According to ML-r²SCAN+U, Sr2CoO3F (P4/nmm) has a bulk modulus B0 of 110 GPa.
According to ML-r²SCAN+rVV10, BiSF (P3m1) has a bulk modulus B0 of 50.3 GPa.
At the ML-DFT-r2SCAN level, Sr2GdCu2TcO8 (P4/mbm) shows a bulk modulus B0 of 145 GPa.
At the ML-DFT-r2SCAN level, Sn3BeS4 (I4/m) shows a bulk modulus B0 of 30.3 GPa.
According to ML-DFT-r2SCAN, Li8SbP7Se16 (I-4) has a bulk modulus B0 of 22.8 GPa.
At the ML-DFT-r2SCAN level, La4AgZn3 (P4/mmm) shows a bulk modulus B0 of 49.9 GPa.
According to ML-r²SCAN+rVV10, Na2Li4AsS5 (P1) has a bulk modulus B0 of 30.7 GPa.
At the ML-r²SCAN+rVV10 level, SrAl4S7 (I4/m) shows a bulk modulus B0 of 36.7 GPa.